Machine-learning estimates, not calculations

* monoclinic hafnium(IV) oxide, complex formed by interstitial hydrogen and a titanium-for-hafnium substitution: surrogate HSE06 E_bind (positive = bound) for Ti_Hf[−] + H_i[+] → (Ti_Hf–H_i)[0] 0.57 eV
* 4H-carborundum in P63mc, No. 186, complex formed by a nitrogen-for-carbon substitution and a molybdenum-for-carbon substitution: estimated HSE06 (remark: shallow levels aren't counted) transition level ε(2+/+) measured from the VBM 1.6 eV
* α-Al2O3 in R-3c, Ti on Al's site next to interstitial Ni: ML-HSE06 E_bind (positive = bound) for Ti_Al[0] + Ni_i[0] → (Ti_Al–Ni_i)[0] 0.67 eV